Within ML-r2SCAN+U, the (111) surface of Mn6V2CuO12 in #10 (from the bulk band edges) is found to have an ionization potential of 4.97 eV.

Within ML-r2SCAN with HSE06 band edges, ErZn12 on top of diamond(111) (remark: this method failed a lab check; 4f levels left out) is found to have an electron barrier of 4.27 eV.

TiN(001) in contact with SrMoO4(112) was studied in ML-r2SCAN+rVV10 with HSE06 band edges, where its electron barrier equals 0.49 eV.

Within ML-r2SCAN, Zn3Mo8 in C2/m is found to have an energy of formation of 0.02 eV per atom.

amorphous 70.1ZnO–28.4GeO2–1.5In2O3 (mol%) was studied in ML-r2SCAN+rVV10 (remark: a learned potential made the glass), where its Young's modulus equals 84 GPa.

K4SnS4 in #62 was studied in ML-r2SCAN+rVV10, where its mean electron mass equals 0.44 electron masses.

Within ML-HSE06, the (211) surface of Rb2AgAsCl6 in Fm-3m (from the bulk band edges) is found to have an ionization potential of 5.74 eV.

Within ML-r2SCAN, the (01-15) surface of Rb6Zr2Mn4Sb2Pd17 in #166 is found to have a work function of 2.93 eV.

FeAg24Ga7 in #44 was studied in ML-LDA, where its bulk modulus equals 127 GPa.

YFeSc2O6 in #8 was studied in ML-HSE06, where its estimated band gap equals 3.86 eV.

SnBiSb3S7 in #98 was studied in ML-r2SCAN and r2SCAN+rVV10, where its static permittivity equals 67.

Within ML-r2SCAN, the (221) surface of InTe2 in #205 is found to have a surface energy of 0.15 J/m².

The (101) surface of Y2NbO5 in Pnma was studied in ML-RPBE, where its adsorption energy of S by RPBE equals -2.05 eV.

Within ML-r2SCAN+rVV10 with HSE06 band edges, Im-3m Nb(110) on F-43m GaSb(100), fit 4 (remark: this method failed a lab check) is found to have an electron barrier of 0.58 eV.

Within ML-r2SCAN+rVV10, amorphous Si69Al19Ti12 oxide (remark: a learned potential made the glass) is found to have a density of 2.44 g/cm³.

Within ML-RPBE, the (11-20) surface of ZrZnGe2 in R-3m is found to have an adsorption energy of O by RPBE of -0.89 eV.

Within ML-r2SCAN, the (001) surface of Fe3Co3Ge2 in #4 is found to have a work function of 4.50 eV.

a BaS(100) [Fm-3m]/ZnGeP2(110) [I-42d] heterostructure was studied in ML-r2SCAN+rVV10 with HSE06 band edges, where its valence offset (film less substrate) equals -1.02 eV.

Mg2BrClF2 in #5 was studied in ML-r2SCAN+rVV10, where its hole mass equals 2.52 m_e.

The (101) surface of FeNi13GeB3 in Imma was studied in ML-r2SCAN, where its adsorption energy of HCOO by r2SCAN equals -1.98 eV.

Within ML-r2SCAN+rVV10, Au2SeCl2 in #2 is found to have an energy of formation of -0.30 eV per atom.

Within ML-r2SCAN+D3, a-Ge11S8Sb37Se44 (remark: a learned potential made the glass) is found to have an estimated gap without tail states of 1.37 eV.

The (0001) surface of CuTaS2 in P63/mmc was studied in ML-r2SCAN, where its ionization potential equals 4.34 eV.

Within an ML model of the study of a defect (r2SCAN+rVV10, against HSE06's band edges), sodium in an interstitial position (Na_i) in PbI2 (lead iodide) in #166 (remark: further charges may be stable) is found to have a defect's formation energy in mid-gap, under the growth that favours it of 0.10 eV.

Within ML-r2SCAN+U, ScTiCrSe4 in #95 is found to have an estimated band gap of 0.35 eV.

a-Zn0.59Y0.27Al0.14O0.382N0.549 was studied in ML-r2SCAN with HSE06's shift (remark: a learned potential made the glass; this method failed a lab check), where its estimated Tauc gap equals 2.56 eV.

Within ML-r2SCAN, a-Al0.63La0.28Hf0.09O1.388N0.104 (remark: a learned potential made the glass) is found to have a static dielectric constant of 14.5.

amorphous 69BaO–31HfO2 (mol%) was studied in ML-r2SCAN (remark: a learned potential made the glass), where its static dielectric constant equals 16.0.

Ca2C2I in #2 was studied in ML-r2SCAN, where its energy of formation equals -0.73 eV per atom.

The (10-10) surface of RbW3S3 in P63/m was studied in ML-r2SCAN+rVV10, where its work function equals 2.78 eV.

Within ML-HSE06, Te on Hg's site in HgBeTe2 in P3m1 (remark: further charges may be stable) is found to have a transition level above valence band (+1/0) of 0.18 eV.

The (11-20) surface of Y8GaGe3Se4 in #166 was studied in ML-r2SCAN+rVV10, where its surface energy equals 1.07 J/m².